Estimates, from a fitted model

Columns: ML-estimated band gap [eV]; ML-estimated Debye temperature θ_D [K]; ML-estimated volume per atom [Å³]
Br9CaKZn3 | 4.94 142 30.9
BiRhSe | 0.34 269 20.7
Ga0.94Co0.06Sb | 0.69 263 27.8
CeSeO | 1.57 294 19.88
BaCClPTe (P21/m, No. 11) | 2.48 167 27.7
AlKO7V2 | 2.84 434 14.01
Rb3Ho2LuSe6 | 3.07 215 29.7
Be1.9Ba0.1SnSe4 (Pnma, No. 62) | 1.86 250 23.0
Li4Ca0.8Ni0.2TeO6 | 3.79 565 9.81
BaNb0.1Ta0.9NO2 | 1.90 424 14.09
BGdO8P2 | 7.50 513 11.56
CaNiV0.04P1.96O7 | 4.26 528 11.45
Ag2Ca3Se8Sn2 | 1.57 208 25.7
NaNi0.9Co0.1F3 | 4.57 455 11.51
Pb0.95Sn0.1Se0.9Te0.05 | 0.16 175 29.0
ReH4N0.95F0.05O4 | 4.32 265 11.23
Bi1.5Sb0.5Te1.4Se1.6 | 0.23 173 30.5
Br4H4O4Sr3Ti4 | 1.54 276 16.38
KO12Se2Ta3 | 3.98 313 14.94
La4AsO8Cl (P21/c) | 4.70 353 16.47
Al0.135Ga0.3614Cu0.0037In0.5P | 2.04 358 22.8
AgBiSe3Sn | 0.52 164 26.2
CuCl1.98I0.02 | 2.28 177 22.2
Sb0.47P0.53 | 0.73 253 23.7
La4AlFeSe9 | 1.31 220 25.8
Y2Si0.75Ge0.25N2O2 | 4.11 500 13.39
Mg0.33Zn0.67Te | 2.58 211 29.7
BaAl2Se4 | 4.19 226 28.5
Al2S5Sr2 | 4.13 310 23.7
Pb2.6Mg0.4P2S8 | 2.36 200 23.8
Rb0.03Cs1.97AgAuCl6 | 1.70 140 29.9
Zn0.6Ca0.4O | 4.05 432 12.83